(10$\bar{1}$3) Sc$_{2}$W$_{3}$Pd surface in No. 194 | ML-r²SCAN | E$_{vac}$ − E$_{F}$ 3.71 eV
(01$\bar{1}$1) Ir$_{2}$Pt surface in No. 164 | ML-r²SCAN | surface formation energy 2.21 J/m2